Machine-learning estimates, not calculations

surrogate r2SCAN+rVV10 run on orthorhombic MoP2(010)/monoclinic Ba3P14(010) stack (remark: this method failed a lab check: work of separation) finished: work of separation W_sep = 0.8 J m⁻²
surrogate r2SCAN+rVV10 run on cubic V3Si(100)/orthorhombic Ba2ZnAs2(010) stack (remark: this method failed a lab check: work of separation) finished: work of separation W_sep = 1.72 J m⁻²
surrogate r2SCAN+rVV10 run on cubic Ag(110)/cubic TbMg(100) stack finished: work of separation W_sep = 2.38 J m⁻²
surrogate r2SCAN+rVV10 run on R-3m PtCoO2(0001) on P-3m1 PtSe2(0001) finished: work of separation W_sep = 2.91 J m⁻²
surrogate r2SCAN+rVV10 run on Pm-3m HfIr3(100) on Pm-3m LaAlO3(100) (remark: this method failed a lab check: work of separation) finished: work of separation W_sep = 2.96 J m⁻²
surrogate r2SCAN+rVV10 run on Pm-3m TaIr3(110) on Pmmn RuB2(001) finished: work of separation W_sep = 4.54 J m⁻²
surrogate r2SCAN+rVV10 run on cubic GaP(110)/orthorhombic SrH2(100) stack finished: work of separation W_sep = 1.21 J m⁻²
surrogate r2SCAN+rVV10 run on cubic Mo(100)/rhombohedral HgIn(10-14) stack finished: work of separation W_sep = 2.99 J m⁻²